# Learned estimates of DFT results for real and hypothetical materials (not calculations)

ML-r2SCAN run on InCoHf2 (Cmcm, #63) finished: average sound speed v_avg = 2.47 km s⁻¹
ML-r2SCAN run on CuVF6 (P-1) finished: average sound speed v_avg = 2.87 km s⁻¹
ML-r2SCAN run on CaZn2(AsO4)2 (P-1) finished: second-order elastic constant C66 = 28.0 GPa
ML-r2SCAN run on HfMg4Y5 (P4/mmm, #123) finished: second-order elastic constant C33 = 59 GPa
ML-r2SCAN run on La3CuCa2 (P4/mmm) finished: width of the hyperbolic region = 0.000 eV
ML-r2SCAN+rVV10 run on InLaBa2Te5 (Cmc2_1, #36) finished: E_CB2 − E_CB1 = 0.31 eV
ML-r2SCAN + SOC run on BeKFrH4 (Cmcm, #63) finished: energy separation of the spin-split conduction bands = 0.0 meV
ML-r2SCAN+rVV10 run on In2CdGeSb4 (I-42m, #121) finished: vibrational Helmholtz energy A_vib at 298 K = -53 meV/atom
ML-r2SCAN with HSE06 band edges run on Ta3Sn/Si(001) (remark: this method failed a lab check) finished: p-type barrier height = 0.72 eV
ML-r2SCAN + SOC run on Cs4BeAs6O18 (P31c) finished: energy separation of the spin-split conduction bands = 0.0 meV
ML-r2SCAN+rVV10 run on As2Te2S (Pnma, #62) finished: bandgap pressure coefficient αP = -117 meV/GPa
ML-r2SCAN run on Pd3Pt3Ga2 (Pmmm) finished: interband imaginary permittivity ε″ at 1.25 eV = 25.4
ML-r2SCAN run on SnMg8 (I4/mmm, #139) finished: plasma frequency along the direction where it is lowest = 6.44 eV
ML-r2SCAN+rVV10 and HSE06 run on Hg2Cd8BeMg4Te10Se5 (C2/m, #12) finished: second-order elastic constant C66 = 14.3 GPa
ML-r2SCAN run on Cd3Al7B12 (P3m1) finished: bulk-to-shear modulus ratio = 1.79
ML-r2SCAN+rVV10 run on P36H34N2NiO6 (P-1, #2) finished: estimated minimum direct band gap = 1.42 eV
ML-r2SCAN+rVV10 run on Ti4MgN5 (Immm, #71) finished: density of states at the Fermi level with spin-orbit coupling = 0.333 per eV per atom
ML-r2SCAN run on Ni2LaP2 (P4/nmm, #129) finished: vibrational Helmholtz energy A_vib at 50 K = 36.2 meV/atom
ML-HSE06 run on C7H14O6P2 (C2/c, #15) finished: reflectance in the transparent region below the gap = 0.0458
ML-r2SCAN+rVV10 run on InGd7Na3K21O24 (P-6, #174) finished: magnetization M = 0.005 μB/atom
ML-r2SCAN run on Cd2CaAsP (P3m1, #156) finished: vibrational Helmholtz energy A_vib at 298 K = -36 meV/atom
ML-r2SCAN run on Al2Rh3Mo3 (Pmmm, #47) finished: smallest principal Drude plasma energy ħω_p = 3.39 eV
ML-r2SCAN run on SnZnPt4Zr2 (R-3m, #166) finished: A^U = 10.1
ML-r2SCAN+rVV10 run on Ga4Sm5Br4 (I4/mcm, #140) finished: interband imaginary permittivity ε″ at 3 eV = 9.8